All results below come from a machine-learned surrogate that estimates what the named method would give; none is a calculation or measurement. Some random noise has been added.

Based on estimated HSE06, the binding energy (cost of moving the two defects far apart, all species neutral) for the Ag_i defect as a nearest neighbour of Mn at a site normally held by Si in SiGe is estimated at 1.5 eV.
Q: What is the estimated HSE06 total cluster binding energy for the PGa2V cluster in germanium (remark: all defects neutral)? A: about 2.53 eV.
Using estimated HSE06, we find that the pair stabilization energy (energy saved by combining two neutral defects into a neutral complex) for a single Na atom replacing Si directly beside substitutional vanadium on the Si site in Si (Fd-3m) is 2.8 eV.
For the Ru interstitial added to the vacancy-centred Zn4V cluster in germanium, we find the estimated HSE06 interstitial binding energy (relative to the existing neutral cluster and a distant neutral interstitial, positive if bound) to be about 2.02 eV.
Checked the estimated HSE06 sequential binding energy (energy with which the preformed neutral cluster holds one further neutral interstitial) for an extra Ta atom between lattice sites trapped by a dopant-vacancy complex of composition C2V in Ge (Fd-3m) and got about 5.37 eV.
The estimated HSE06 binding energy (neutral pair relative to its separate neutral parts, positive if bound) for the nearest-neighbour configuration of substitutional Ga on the Si site and substitutional Pt on the Si site in SiGe (F-43m) is 0.59 eV.
Within estimated HSE06, the full dissociation energy (cost of separating the cluster into a vacancy and individual dopants, all neutral) for a dopant-vacancy complex of composition NBiV in silicon comes to 4.6 eV.
The predicted pairing energy (isolated neutral defects minus neutral pair, positive if bound) for the first-neighbour pair formed by the Pt_Si substitutional defect and one Ni atom in place of a host Si atom in SiGe (F-43m), using estimated HSE06, is 0.19 eV.
